formula, space group, theory, reflectance (650 nm) [%]
Sc14AlPt9Au7, P4/m, ML-r²SCAN, 58.3
Sn4OAs5, "I4/mmm, #139", ML-r²SCAN, 70.3